Machine-learned estimates follow: all values approximate what the named method would give, and none is a calculation or measurement. Some random noise has been added.

For the relaxed separation energy per unit area of an interface holding S at 2/3 monolayer coverage between Ta(110) and BaO-ended cubic perovskite-type BaTiO3(001) (remark: not checked against measurements), estimated r2SCAN yields 0.5 J/m².
For reference, the estimated HSE06 binding energy (separated minus paired, all defects neutral) for germanium with substitutional Ni on the Ge site sitting right next to Na on the Ge sublattice is 1.16 eV.
Property: binding energy (cost of moving the two defects far apart, all species neutral); system: As occupying one Hf site paired with an interstitial Sc atom at nearest-neighbour distance in hafnon, HfSiO4; estimated HSE06 value: 4.7 eV.
For a film of Co(0001) on rock salt-type TiC(110) with 7.6 O atoms per square nanometre at the interface (remark: this method has passed no lab check, and failed one on pairs that react), the relaxed separation work expected from estimated r2SCAN+rVV10 is about 2.1 J/m2.
What does estimated r2SCAN give for the bulk-to-interface segregation energy of the Cr_i defect at the Si(111) face beneath a layer of IrGa (remark: an idealized interface)? -2.4 eV.
